# Values estimated by a neural network for known or invented materials (not simulated directly)

| Crystal | Space group | Method | High-frequency relative permittivity |
|---|---|---|---|
| Zr2Ti3Sn5O15 | Pmm2 | ML-HSE06 | 5.35 |
| CdGaSbTe | I2₁2₁2₁ | ML-HSE06 | 10.5 |